Within ML-r2SCAN, Cs4Cu6O5 (space group P-62c) is found to have an effective mass of a hole (m*_h) of 7.5 m_e.
Within ML-r2SCAN, RaIn₂S₄ (space group P2₁/m, monoclinic) is found to have an effective mass of a hole (m*_h) of 1.13 m_e.